Estimated by a model fitted to DFT

1. 3C-SiC (F-43m, cubic), vacancy-assisted diffusion of substitutional Ca on Si sites, q = +2: ML-r2SCAN migration barrier 5.61 eV